A fitted model's guesses

C20H24N8O6Te6 (P-1) | ML-r2SCAN + spin-orbit coupling | valence spin splitting 0.00 meV
Cl8In6Pb (Pma2) | ML-r2SCAN + spin-orbit coupling | valence spin splitting 2.74 meV